Values estimated by a neural network for materials that may not exist (not simulated directly):

the baryte-type BaSO4 (100)–Bi (0001) interface was studied in ML-r²SCAN+rVV10 with HSE06 band edges, where its Φ_Bn equals 3.32 eV.
Sb(0001) on SrO(001) (rock salt structure) was studied in ML-r²SCAN+rVV10 with HSE06 band edges, where its Φ_Bn equals 3.51 eV.
the scheelite-type SrMoO4 (001)–W (110) interface was studied in ML-r²SCAN+rVV10 with HSE06 band edges, where its Φ_Bn equals 0.84 eV.
Within ML-r²SCAN+rVV10 with HSE06 band edges, Ti(0001) on SrF2(111) (fluorite structure) is found to have a Φ_Bn of 1.99 eV.
Within ML-r²SCAN+rVV10 with HSE06 band edges, the Al-terminated γ-LiAlO2-type LiAlO2 (101)–Pd (001) interface is found to have a Φ_Bn of 3.73 eV.
Within ML-r²SCAN+rVV10 with HSE06 band edges, the thortveitite-type Sc2Si2O7 (110)–Ce (111) interface is found to have a Φ_Bn of 1.27 eV.
the orthorhombic perovskite-type NaTaO3 (010)–Cr (110) interface was studied in ML-r²SCAN+rVV10 with HSE06 band edges, where its Φ_Bn equals 0.13 eV.
Within ML-r²SCAN+rVV10 with HSE06 band edges, the bismite-type Bi2O3 (010)–Cd (0001) interface is found to have a Φ_Bn of 1.03 eV.